These calculated values have been blurred a little, so none is exact

HfO$_{2}$ (space group Pca2$_{1}$), interstitial vanadium diffusion, polar orthorhombic, 2+ charge state, unpaired electrons: 3 | approximate DFT-r2SCAN (remark: r2SCAN's barrier changed by +0.32 eV from the smaller supercell to the larger, so it may not be converged in the cell's size) | migration barrier along [0 0 1]: 2.81 eV
BAs (space group F$\bar{4}$3m), phosphorus–vacancy pair moving on the arsenic sublattice, zinc-blende, 1- charge state, unpaired electrons: 2 | approximate DFT-r2SCAN (remark: In r2SCAN the search met a form with two or more host atoms on other elements' sites, 4.1 eV under the path's top) | 3D migration barrier: 6.65 eV
Al$_{2}$O$_{3}$ (space group R$\bar{3}$c), He$_{i}$ diffusion, corundum, neutral charge state | approximate DFT-r2SCAN | 3D migration barrier: 2.14 eV
HfSiO4 (space group I41/amd), Au migration by the interstitial mechanism, zircon-type, charge -1 | approximate DFT-r2SCAN | migration barrier along [0 0 1]: 0.46 eV
ZnSe (space group F-43m), Be migration by the interstitial mechanism, zinc-blende, charge +2 | approximate DFT-r2SCAN | 3D migration barrier: 1.54 eV
GaSb, K$_{i}$ diffusion, 1+ charge state | approximate DFT-r2SCAN | 3D migration barrier: 1.76 eV
SrTiO$_{3}$ (space group I4/mcm), Ga$_{i}$ diffusion, tetragonal, 3+ charge state | approximate DFT-r2SCAN | 3D migration barrier: 0.15 eV
ZrO$_{2}$ (space group P2$_{1}$/c), Sb$_{i}$ diffusion, monoclinic, 1- charge state | approximate DFT-r2SCAN | E$_{mig}$ within the (1 0 0) plane: 1.41 eV
YOF (space group R$\bar{3}$m), Ag$_{i}$ diffusion, rhombohedral, 1+ charge state | approximate DFT-HSE06 | 3D migration barrier: 2.24 eV
Y$_{2}$O$_{3}$ (space group Ia$\bar{3}$), Ge$_{i}$ diffusion, bixbyite, neutral charge state | approximate DFT-HSE06 | 3D migration barrier: 0.64 eV